# Neural-network predictions for materials that may not exist (not first-principles results)

Calculations on CaMgCd2Si2 [Pnma, #62] with ML-DFT (r2SCAN) yield a shear modulus of 34.0 GPa.